Within ML-r2SCAN, a RhSn contact on GaAs(001) is found to have an interface energy of 1.0 J/m².
Within ML-r2SCAN, a VIr contact on InAs(110) is found to have an interface energy of 1.2 J/m².
TiSb2 on AlGaN2(000-1) was studied in ML-r2SCAN, where its interface energy equals 0.8 J/m².
Within ML-r2SCAN, a PtIn2 contact on α-Ga2O3(0001) is found to have an interface energy of 1.4 J/m².
Within ML-r2SCAN, a Ta2Co contact on GaN(0001) is found to have an interface energy of 0.9 J/m².
Sn on BP(001) was studied in ML-r2SCAN, where its interface energy equals 0.9 J/m².
a RuO2 contact on Ge(110) was studied in ML-r2SCAN, where its interface energy equals -2.0 J/m².
Within ML-r2SCAN, a RhGe contact on AlGaAs2(110) is found to have an interface energy of 0.9 J/m².
Within ML-r2SCAN, a Ti2AlC contact on Ga2AsSb(110) is found to have an interface energy of -0.1 J/m².
CuAl2 on GaN(000-1) was studied in ML-r2SCAN, where its interface energy equals -0.6 J/m².
a Mg2La contact on H-terminated diamond(001) was studied in ML-r2SCAN, where its interface energy equals 1.0 J/m².
Within ML-r2SCAN, a Pd3B contact on GaAs(001) is found to have an interface energy of 0.5 J/m².
Within ML-r2SCAN, a VPt3 contact on β-Ga2O3(001) is found to have an interface energy of 1.5 J/m².
Within ML-r2SCAN, VPd3 on InAs(001) is found to have an interface energy of 0.3 J/m².
Within ML-r2SCAN, ScPt3 on GaAs(001) is found to have an interface energy of 0.6 J/m².
a WC contact on Si(111), with Sr segregated at the interface was studied in ML-r2SCAN, where its interface energy equals 1.8 J/m².